Rough figures, taken from calculations and perturbed at random

4H-SiC in P63mc, single H interstitial next to the S_C substitutional defect by approximate HSE06 → neutral-state association energy 2.92 eV
monoclinic HfO2, Ca_Hf-Ca_Hf complex by approximate HSE06 (remark: the host may rearrange around Ca_Hf–Ca_Hf(-2); the host may rearrange around Ca_Hf(0)) → complex binding energy, Ca_Hf(-2) + Ca_Hf(0) → Ca_Hf–Ca_Hf(-2) 1.21 eV